Estimated by a model fitted to DFT

[ML-estimated r²SCAN+rVV10] CdSnAs2 (100) [I-42d]/BaNb2O6 (001) [C222_1] interface: interfacial work of separation = 0.41 J/m2
[ML-estimated r²SCAN+rVV10] Nb3Te4 (10-10) [P6_3/m]/TiRe (110) [Pm-3m] interface: interfacial work of separation = 2.4 J/m2